crystal  functional  valence band lineup (film measured from the substrate) [eV]
I-42d CuBS2(110) with a Cmc2_1 Cs2S3(110) overlayer  ML-r2SCAN+rVV10 with HSE06 band edges  1.18
Pm-3m K3AuO(110) with a Fm-3m Rb2S(111) overlayer, coincidence cell 2  ML-r2SCAN+rVV10 with HSE06 band edges  -0.90